VTbO₄ in P1, no. 1; ML-r2SCAN+U (remark: without LO-TO splitting); highest zone-center phonon 921 cm-1
Al₂GaP₂ in I-43m, no. 217; ML-r2SCAN meta-GGA (remark: without LO-TO splitting); highest zone-center phonon 414 cm-1
Ga₂C₃N₆ in R-3c, no. 167; ML-r2SCAN meta-GGA (remark: without LO-TO splitting); highest zone-center phonon 2238 cm-1
Li7Sr4CuSi4O16 in P-4; ML-r2SCAN meta-GGA (remark: without LO-TO splitting); highest zone-center phonon 955 cm-1
Zn₂MgCuSe₄ in R-3m, no. 166; ML-r2SCAN meta-GGA (remark: without LO-TO splitting); highest zone-center phonon 278 cm-1
NiY₂SiO₆ in Pnma, no. 62; ML-r2SCAN+U (remark: without LO-TO splitting); highest zone-center phonon 890 cm-1
MnFeCl7 in P21; ML-r2SCAN+U (remark: without LO-TO splitting); highest zone-center phonon 394 cm-1
Co2SnGeTe2 in I-4m2; ML-r2SCAN meta-GGA (remark: without LO-TO splitting); highest zone-center phonon 262 cm-1
Bi₂MnTeO₆ in I4/m, no. 87; ML-r2SCAN+U (remark: without LO-TO splitting); highest zone-center phonon 629 cm-1
Sr6Mg2Ta3Sb3O20 in P-1; ML-r2SCAN meta-GGA (remark: without LO-TO splitting); highest zone-center phonon 837 cm-1
scheelite-type GdAsO₄; ML-r2SCANh (remark: without LO-TO splitting); highest zone-center phonon 842 cm-1
BRhO₃ in P6₃/mmc, no. 194; ML-r2SCAN meta-GGA (remark: without LO-TO splitting); highest zone-center phonon 1288 cm-1
Pu₂O₂H₃ in C2/c, no. 15; ML-r2SCAN meta-GGA (remark: without LO-TO splitting); highest zone-center phonon 1717 cm-1
PuPb₂O₅ in C2/m, no. 12; ML-r2SCAN+U (remark: without LO-TO splitting); highest zone-center phonon 712 cm-1
Gd4W4TiO20 in P41; ML-r2SCAN meta-GGA (remark: without LO-TO splitting); highest zone-center phonon 961 cm-1
FeTiO₃ in R3m, no. 160; ML-r2SCAN meta-GGA (remark: without LO-TO splitting); highest zone-center phonon 693 cm-1
MnSeS₂ in P2₁/m, no. 11; ML-r2SCAN+rVV10 (remark: without LO-TO splitting); highest zone-center phonon 417 cm-1
Sr₂HgO₆H₆ in P2₁/c, no. 14; ML-r2SCAN meta-GGA (remark: without LO-TO splitting); highest zone-center phonon 3738 cm-1
Li₂SO₄·H₂O in P2₁, no. 4; ML-r2SCAN meta-GGA (remark: without LO-TO splitting); highest zone-center phonon 3700 cm-1
Ni₃Sb in Pm-3n, no. 223; ML-r2SCAN meta-GGA (remark: without LO-TO splitting); highest zone-center phonon 243 cm-1
MgSr₂Se₃ in Cmc2₁, no. 36; ML-r2SCAN+rVV10 (remark: without LO-TO splitting); highest zone-center phonon 299 cm-1
HfSc₂N₃ in P6₃/mmc, no. 194; ML-r2SCAN meta-GGA (remark: without LO-TO splitting); highest zone-center phonon 633 cm-1
Cu₂TlO₂ in Pbcm, no. 57; ML-HSE06 hybrid DFT (remark: without LO-TO splitting); highest zone-center phonon 652 cm-1
W₅SrSi₃ in I4/mmm, no. 139; ML-r2SCAN meta-GGA (remark: without LO-TO splitting); highest zone-center phonon 429 cm-1
AlSmCaO₄ in I4mm, no. 107; ML-r2SCAN meta-GGA (remark: without LO-TO splitting); highest zone-center phonon 726 cm-1
La₃GeO₂N₃ in Fmm2, no. 42; ML-r2SCAN meta-GGA (remark: without LO-TO splitting); highest zone-center phonon 723 cm-1
Th₄Tc₂Ta in Immm, no. 71; ML-r2SCAN meta-GGA (remark: without LO-TO splitting); highest zone-center phonon 163 cm-1
Nd₂O₆S in C2/c, no. 15; ML-r2SCAN meta-GGA (remark: without LO-TO splitting); highest zone-center phonon 1193 cm-1
Ga4Hf3Sn2O16 in C2/m; ML-r2SCAN meta-GGA (remark: without LO-TO splitting); highest zone-center phonon 803 cm-1
ScTa3Nb9Ga3N24 in C2/c; ML-r2SCAN meta-GGA (remark: without LO-TO splitting); highest zone-center phonon 843 cm-1
Sc4TiC3 in P63/mmc; ML-r2SCAN meta-GGA (remark: without LO-TO splitting); highest zone-center phonon 601 cm-1
La₄N₂Se₂O in C2/m, no. 12; ML-r2SCAN meta-GGA (remark: without LO-TO splitting); highest zone-center phonon 570 cm-1